formula, space group, case, method, E_surf [J/m2]
Y5Na4As4O4Cl2, I4/mmm, (001) surface, ML-r2SCAN, 0.20
hexagonal V5S3(0001) surface, "P6_3/mcm, hexagonal", -, ML-r2SCAN, 0.97
tetragonal La2Ni5TeRh7(112) surface, "P4/mmm, tetragonal", -, ML-r2SCAN, 1.56
PCl4, P-43m, (111) surface, ML-r2SCAN+rVV10, 0.09
monoclinic Mg2CdBe2Te5(100) surface, "P2_1, monoclinic", -, ML-r2SCAN+rVV10, 0.41
monoclinic BaMg6Ag2Sn9(100) surface, "P2_1/c, monoclinic", -, ML-r2SCAN, 0.50
triclinic Cs2As6Te(01-1) surface, "P1, triclinic", -, ML-r2SCAN+rVV10, 0.18
rhombohedral ScRu4Si3(11-20) surface, "R-3m, rhombohedral", -, ML-r2SCAN, 2.07